# Learned estimates of DFT results for known or invented materials

Task: estimate the ML-r2SCAN meta-GGA result for the interface between V3Sn and AlN(0001).
Answer: interfacial energy 2.18 J/m^2

Q: What does an ML model of the study of adsorption in HSE06+D4 (starting from r2SCAN+rVV10's structures) give for the La3FeSiS7 (10-10) surface (space group P63, No. 173)?
A: The ΔE_ads(CO) at the HSE06-D4 level is -0.92 eV.

Task: estimate the ML-r2SCAN meta-GGA result for amorphous Si–Mg–Ta–O–N (21.6 at.% Si, 12.4 at.% Mg, 6 at.% Ta, 39 at.% O and 21 at.% N) (remark: a learned potential made the glass).
Answer: ΔE_form -2.22 eV per atom

Q: What does ML-r2SCAN+rVV10 give for amorphous Zn–Ga–Al–O (34.2 at.% Zn, 8.4 at.% Ga, 4.2 at.% Al and 53.2 at.% O) (remark: a learned potential made the glass)?
A: The dens. is 5.18 g/cm³.

Task: estimate the ML-r2SCAN+rVV10 result for CaReBr6 (space group P-31c, No. 163).
Answer: formation energy -1.13 eV per atom

Task: estimate the ML-r2SCAN+rVV10 result for Ho/Sb site exchange in HoSb3S6 (space group R-3m, No. 166) (charge: 0).
Answer: site-exchange energy for two neighboring atoms -0.03 eV

Q: What does ML-r2SCAN meta-GGA give for Ag3Ru (space group P2/m)?
A: The shear elastic modulus is 42.5 GPa.

Q: What does ML-r2SCAN meta-GGA give for La4Gd2O9 (space group P1, No. 1)?
A: The shear elastic modulus is 44.7 GPa.

Q: What does ML-r2SCAN with HSE06's shift give for amorphous SnGeTe (atomic ratio Sn:Ge:Te = 8:87:5) (remark: a learned potential made the glass; this method failed a lab check)?
A: The predicted Tauc-plot optical bandgap is 0.28 eV.

Task: estimate the ML-r2SCAN meta-GGA result for PrPt (space group Cmcm, No. 63).
Answer: plasma frequency ωp 5.26 eV

Q: What does ML-r2SCAN meta-GGA give for the BaHf11Au (011) surface (space group C2/m, No. 12)?
A: The work function Φ is 3.16 eV.

Task: estimate the ML-r2SCAN meta-GGA result for the SnLaRhSi4 (041) surface (space group Cmcm, No. 63).
Answer: E_surf 0.95 J/m^2